Properties predicted by machine learning for known or invented materials.

SScSbN6 in P-31c
functional: ML-r²SCAN
formation energy: -0.1 eV per atom

AgMn3Cr8S16 in R3m
functional: ML-r²SCAN
predicted band gap: 0.0 eV

triclinic Sc₆Tl₂RhBr₁₈ in P1̄
functional: ML-HSE
predicted band gap: 1.7 eV

Zn3InAsS3 in R3m, neutral S vacancy, S-rich
functional: ML-r²SCAN
formation energy: 3.2 eV

hexagonal ScZnAl in P6₃/mmc
functional: ML-r²SCAN
formation energy: -0.5 eV per atom

tetragonal Ba₄HfTi₃O₁₂ in I4mm, at a temperature of 300 K
functional: ML-r²SCAN
isotopically pure lattice thermal conductivity: 4 W/(m K)

SrAl(BO3)F2 in P-62c
functional: ML-r²SCAN
shear modulus: 44 GPa

hexagonal Ti₂CO in P6₃mc
functional: ML-r²SCAN
predicted band gap: 0.0 eV

crystalline Ta3Zn on amorphous Al2O3
functional: ML-r²SCAN
remark: a learned potential made the glass
unrelaxed work of separation: 3.1 J/m²

Ir (001) on Li₃PO₄ (010) (lithiophosphate structure)
functional: ML-r²SCAN+rVV10 with HSE06 band edges
electron barrier: 4.6 eV

monoclinic C₆H₄Cl₃KN₂O₃ in P2₁/m
functional: ML-r²SCAN+rVV10
hole mass: 7 m_e

CuGeTe2 in Pm, Cu migration by the vacancy mechanism, charge: 2, path: the easiest
functional: ML-r²SCAN+rVV10 on a learned potential's paths
migration barrier: 0.7 eV